Estimates, from a fitted model

For each compound: ML-estimated linear coefficient of thermal expansion [10⁻⁶/K]; ML-estimated Debye temperature θ_D [kelvins]; ML-estimated highest zone-center phonon frequency [cm⁻¹]
NdBe$_{13}$: 8.5, 900, 870
CdCr$_{0.8}$Sb$_{1.2}$O$_{4}$: 7.3, 310, 720
YSi$_{2}$S: 10.1, 410, 400
As$_{0.32}$P$_{0.68}$: 9.6, 270, 440
Zr$_{5}$TiFe$_{2}$SiGe$_{4}$: 10.3, 420, 360
NbPS$_{5}$: 17.3, 230, 660
Ho$_{2}$EuS$_{4}$: 10.8, 270, 310
Sm$_{2}$GeSeO$_{4}$: 9.8, 350, 710
BaAgSb$_{2}$: 17.2, 220, 150
CaFe2Sb2: 16.6, 220, 250
Tl$_{2}$Sr(MoO$_{4}$)$_{2}$: 19.4, 220, 890
Ag6Ge5: 18.8, 230, 210
K$_{4}$Se$_{5}$P$_{2}$O$_{22}$: 29.2, 290, 1100
Co0.81Zn0.19O: 12.7, 480, 530
V1.8Cr0.2N0.92: 8.3, 620, 660
SrGa$_{2}$GeSe$_{6}$: 11.3, 220, 310
Cs$_{8}$Nb$_{6}$O$_{19}$: 23.5, 220, 860
Er$_{2.06}$Ca$_{2.94}$Ge$_{4}$: 14.5, 300, 240